1. SnCa4Sr3O9 (No. 25), strontium vacancy hopping, ion charge: 2, path: the easiest: ML-HSE06 on a learned potential's paths migration barrier Em 1.2 eV